Estimates for ideal, clean interfaces

Fm-3m HfC(100) on Fm-3m TaN(100) | estimated r2SCAN+rVV10 | work of separation 1.91 J/m²